Estimates, from a fitted model

For each compound: ML-estimated heat conductivity [W m⁻¹ K⁻¹]; ML-estimated Debye temperature Θ_D [kelvins]
Ca12In14O33 (I-4) is 4.30 398
V0.5Ti0.5O0.96 is 8.2 604
MgP2Ge is 21.5 400
Sm2GeSe5 is 0.90 235
Ir0.82Co0.18O2 is 56 428
CeTe2O8 is 3.76 370
Zr2Co12As7 is 2.39 386
Zn1.76Fe1.24O4 is 5.7 489